Surrogate-model predictions

CuZn(110)/ilmenite-structured MgTiO3(0001) was studied in surrogate r2SCAN+rVV10 (remark: this method failed a lab check: a work of adhesion's change between two substrates), where its reversible work per unit area to separate the interface into two free surfaces equals 0.77 J/m2.
Within surrogate r2SCAN+rVV10, Fm-3m Pt(111) on Fm-3m HgPo(110) is found to have a work per unit area to separate the interface into two free surfaces of 2.34 J/m2.
Within surrogate r2SCAN+rVV10, Im-3m Li(100) on P42/mnm RuIn3(101) (remark: this method failed a lab check: work of separation) is found to have a work per unit area to separate the interface into two free surfaces of 1.91 J/m2.
Sr(111)/MnP-structured IrSi(011) was studied in surrogate r2SCAN+rVV10 (remark: this method has passed no lab check, and failed one on pairs that react), where its reversible work per unit area to separate the interface into two free surfaces equals 2.42 J/m2.
Within surrogate r2SCAN+rVV10, the ScPt3(111)/Sc2C(10-10) interface is found to have a work per unit area to separate the interface into two free surfaces of 2.74 J/m2.
the Ni(111)/Fe4N(111) interface was studied in surrogate r2SCAN+rVV10, where its work per unit area to separate the interface into two free surfaces equals 4.71 J/m2.
Within surrogate r2SCAN+rVV10, the Nb3Au(100)/K(100) interface is found to have a work per unit area to separate the interface into two free surfaces of 1.24 J/m2.
Within surrogate r2SCAN+rVV10, Im-3m Mo(110) on I41/amd LuPO4(110) (remark: this method failed a lab check: work of separation) is found to have a work per unit area to separate the interface into two free surfaces of 1.41 J/m2.
Within surrogate r2SCAN+rVV10, the ThIr5(0001)/Ni3N(0001) interface is found to have a work per unit area to separate the interface into two free surfaces of 5.01 J/m2.
the Ti5Si3(10-10)/In2O3(110) interface was studied in surrogate r2SCAN+rVV10 (remark: this method failed a lab check: work of separation), where its work per unit area to separate the interface into two free surfaces equals 4.19 J/m2.
Within surrogate r2SCAN+rVV10, the TiSi(001)/CuS(0001) interface is found to have a work per unit area to separate the interface into two free surfaces of 2.46 J/m2.
Within surrogate r2SCAN+rVV10, the Fe3Si(111)/Cs2P3(111) interface (remark: this method failed a lab check: work of separation) is found to have a work per unit area to separate the interface into two free surfaces of 1.08 J/m2.
Within surrogate r2SCAN+rVV10, the TaN(10-11) [P-62m]/Cu2ZnSnS4(100) interface (remark: this method failed a lab check: work of separation) is found to have a work per unit area to separate the interface into two free surfaces of 1.99 J/m2.
Within surrogate r2SCAN+rVV10, Re(0001)/scheelite-structured CaMoO4(001) (remark: this method failed a lab check: a work of adhesion's change between two substrates) is found to have a reversible work per unit area to separate the interface into two free surfaces of 1.09 J/m2.
Within surrogate r2SCAN+rVV10, I4/mmm Mn2Au(110) on Cmc21 Si2N2O(010) (remark: this method failed a lab check: work of separation) is found to have a work per unit area to separate the interface into two free surfaces of 2.28 J/m2.
the B13C2(0001)/TiAlN2(001) [rock salt (100)] interface was studied in surrogate r2SCAN+rVV10, where its work per unit area to separate the interface into two free surfaces equals 2.68 J/m2.
Within surrogate r2SCAN+rVV10, the Co2AlSi2(0001)/Ni3Si(110) interface is found to have a work per unit area to separate the interface into two free surfaces of 4.78 J/m2.
Within surrogate r2SCAN+rVV10, the TmOI(001)/InP(100) interface is found to have a work per unit area to separate the interface into two free surfaces of 0.22 J/m2.
Within surrogate r2SCAN+rVV10, Pm-3m TmTl(100) on I4/m Ba2CaWO6(110) (remark: this method failed a lab check: work of separation) is found to have a work per unit area to separate the interface into two free surfaces of 2.55 J/m2.
Within surrogate r2SCAN+rVV10, the As(0001)/ScAlN2(010) [wurtzite (10-10)] interface (remark: this method failed a lab check: work of separation) is found to have a work per unit area to separate the interface into two free surfaces of 1.03 J/m2.
R-3c Ti2O3(01-12) on Pm-3m HoRh(100) was studied in surrogate r2SCAN+rVV10, where its work per unit area to separate the interface into two free surfaces equals 2.65 J/m2.
the Os(0001)/PtSe2(0001) interface was studied in surrogate r2SCAN+rVV10, where its work per unit area to separate the interface into two free surfaces equals 1.69 J/m2.
the NiSb(10-10)/IrO2(110) interface was studied in surrogate r2SCAN+rVV10, where its work per unit area to separate the interface into two free surfaces equals 1.46 J/m2.
the NbRuSb(100)/Cu2O(110) interface was studied in surrogate r2SCAN+rVV10, where its work per unit area to separate the interface into two free surfaces equals 2.3 J/m2.